amorphous Zr46Sr44Si10 oxynitride with 66% N / ML-r2SCAN with HSE06's shift (remark: a learned potential made the glass; this method failed a lab check) / predicted Tauc gap: 2.9 eV
silicon barium phosphorus oxide glass (Ba/(Si+Ba+P) = 0.18, P/(Si+Ba+P) = 0.05) / ML-r2SCAN with HSE06's shift (remark: a learned potential made the glass; this method failed a lab check) / predicted Tauc gap: 6.6 eV
amorphous Sr31Y28Zr25Lu16 oxynitride with 29% N / ML-r2SCAN with HSE06's shift (remark: a learned potential made the glass; this method failed a lab check) / predicted Tauc gap: 3.3 eV
Ga–Ag–Ge–Se glass (14 at.% Ga, 6 at.% Ag, 32 at.% Ge and 48 at.% Se) / ML-r2SCAN with HSE06's shift (remark: a learned potential made the glass; this method failed a lab check) / predicted Tauc gap: 0.8 eV
amorphous Ti83Ge17 oxide / ML-r2SCAN with HSE06's shift (remark: a learned potential made the glass; this method failed a lab check) / predicted Tauc gap: 4.1 eV
amorphous Ti59Si22Mg19 oxynitride with 17% N / ML-r2SCAN with HSE06's shift (remark: a learned potential made the glass; this method failed a lab check) / predicted Tauc gap: 3.7 eV
TiWOx glass (Ti:W = 75:25) / ML-r2SCAN with HSE06's shift (remark: a learned potential made the glass; this method failed a lab check) / predicted Tauc gap: 4.0 eV
Ge–As–S glass (7 at.% Ge, 17 at.% As and 76 at.% S) / ML-r2SCAN with HSE06's shift (remark: a learned potential made the glass; this method failed a lab check) / predicted Tauc gap: 2.3 eV
amorphous Mo63Si37 oxynitride with 6% N / ML-r2SCAN with HSE06's shift (remark: a learned potential made the glass; this method failed a lab check) / predicted Tauc gap: 3.9 eV
hafnium tantalum oxide glass (Ta/(Hf+Ta) = 0.04) / ML-r2SCAN with HSE06's shift (remark: a learned potential made the glass; this method failed a lab check) / predicted Tauc gap: 5.3 eV
W–Te–S glass (50 at.% W, 47 at.% Te and 3 at.% S) / ML-r2SCAN with HSE06's shift (remark: a learned potential made the glass; this method failed a lab check) / predicted Tauc gap: 1.6 eV
silicon sodium zinc oxide glass (Na/(Si+Na+Zn) = 0.13, Zn/(Si+Na+Zn) = 0.03) / ML-r2SCAN with HSE06's shift (remark: a learned potential made the glass; this method failed a lab check) / predicted Tauc gap: 6.6 eV